These calculated values have been blurred a little, so none is exact

Q: What does approximate HSE06 give for interstitial nitrogen complexed with a zirconium-on-aluminum substitution in wurtzite AlN?
A: The association energy (isolated defects minus complex) for (Zr_Al–N_i)^+ formed from Zr_Al^+ + N_i^0 is 1.12 eV.

Q: What does approximate HSE06 give for a silicon monovacancy complexed with a phosphorus-on-silicon substitution in quartz (SiO2) (space group P3_221) (remark: P_Si–v_Si(-3) may not be converged; v_Si(-4) may not be converged)?
A: The association energy (isolated defects minus complex) for (P_Si–V_Si)^3- formed from P_Si^+ + V_Si^4- is 4.29 eV.

Q: What does approximate HSE06 give for a hafnium monovacancy complexed with a titanium-on-hafnium substitution in baddeleyite-type HfO2 (remark: the host may rearrange around Ti_Hf–v_Hf(0); the host may rearrange around Ti_Hf–v_Hf(-1); Ti_Hf–v_Hf can rearrange into a lower defect)?
A: The (0/−) CTL below the CBM is 4.04 eV.

Q: What does approximate HSE06 give for C on B's site next to interstitial H in BN (space group F-43m)?
A: The association energy (isolated defects minus complex) for (C_B–H_i)^2+ formed from C_B^+ + H_i^+ is -0.24 eV.

Q: What does approximate HSE06 give for Mo on W's site next to O on Se's site in 2H-WSe2 (space group P63/mmc)?
A: The association energy (isolated defects minus complex) for neutral pair from neutral constituents is 0.49 eV.

Q: What does approximate HSE06 give for a vacancy complexed with substitutional indium in diamond cubic Si (space group Fd-3m)?
A: The association energy (isolated defects minus complex) for (In_Si–V_Si)^+ formed from In_Si^0 + V_Si^+ is 2.52 eV.

Task: estimate the approximate HSE06 result for a titanium-on-gallium substitution complexed with a beryllium-on-gallium substitution in beta-Ga2O3 (space group C2/m).
Answer: (+/0) CTL above the VBM 0.89 eV

Task: estimate the approximate HSE06 result for a titanium-on-hafnium substitution complexed with a fluorine-on-oxygen substitution in HfZrO4 (space group Pc) (ordered arrangement of the alloy atoms).
Answer: (2+/+) CTL below the CBM 4.7 eV

Task: estimate the approximate HSE06 result for a sulfur-on-oxygen substitution complexed with a lithium-on-zinc substitution in B4 ZnO (remark: Li_Zn–S_O(+3) has rearranged away from the named sites; Li_Zn–S_O(+3) may not be converged).
Answer: (3+/+) CTL above the VBM 0.47 eV

Q: What does approximate r2SCAN give for migration of the indium interstitial in corundum Al2O3 (space group R-3c) (3+ charge state)?
A: The ΔE_m for 3D migration is 3.24 eV.

Task: estimate the approximate HSE06 result for a vacancy complexed with substitutional magnesium in C (space group Fd-3m) (remark: Mg_C–v_C(-3) may not be converged).
Answer: association energy (isolated defects minus complex) for (Mg_C–V_C)^3- formed from Mg_C^2- + V_C^- 6.39 eV

Q: What does approximate r2SCAN give for migration of the platinum interstitial in rhombohedral LaAlO3 (space group R-3c) (neutral charge state)?
A: The ΔE_m for 3D migration is 0.93 eV.

Q: What does approximate HSE06 give for Mg migration by the interstitial mechanism in MoS2 (space group P63/mmc) (bulk 2H, charge +2)?
A: The migration energy for two-dimensional diffusion in the (0 0 1) plane is 1.01 eV.

Q: What does approximate HSE06 give for an oxygen monovacancy complexed with a strontium-on-zirconium substitution in monoclinic ZrO2 (space group P2_1/c)?
A: The association energy (isolated defects minus complex) for (Sr_Zr–V_O)^2- formed from Sr_Zr^2- + V_O^0 is 0.26 eV.

Q: What does approximate HSE06 give for a zinc monovacancy complexed with a zinc monovacancy in InGaZnO4 (space group P2/m) (ordered arrangement of the alloy atoms) (remark: v_Zn–v_Zn can rearrange into a lower defect)?
A: The (−/3−) CTL above the VBM is 2.49 eV.

Task: estimate the approximate HSE06 result for a tin-on-gallium substitution complexed with a carbon-on-nitrogen substitution in hexagonal GaN.
Answer: association energy (isolated defects minus complex) for (C_N–Sn_Ga)^0 formed from C_N^- + Sn_Ga^+ 0.54 eV